ML-r2SCAN with HSE06 band edges predicts that a Hf$_\text{La}$ center in La$_{6}$S$_{14}$Ti$_{3}$ (P3) (remark: further charges may be stable) has a charge-state transition level (-/0) under the CBM of 0.06 eV.
ML-r2SCAN with HSE06 band edges predicts that interstitial O in Sr2AlSbO5 (P21/c) (remark: further charges may be stable) has a charge-state transition level (-/0) under the CBM of 2.18 eV.
ML-r2SCAN with HSE06 band edges predicts that a Se$_\text{P}$ center in Li$_{3}$P$_{7}$ (P2$_{1}$2$_{1}$2$_{1}$) (remark: further charges may be stable) has a charge-state transition level (-/0) under the CBM of 1.06 eV.
ML-HSE06 hybrid DFT predicts that a F$_\text{i}$ center in F$_{10}$KY$_{3}$ (Fm$\bar{3}$m) (remark: further charges may be stable) has a charge-state transition level (-/0) under the CBM of 6.68 eV.